HfSc7C8 in Fm-3m
functional: ML-r²SCAN
interband contribution to ε2 at 2 eV: 11

C12H12FNO3 in P-1, #2
functional: ML-r2SCAN+rVV10 shifted to the HSE06 gap
589 nm refractive index: 1.8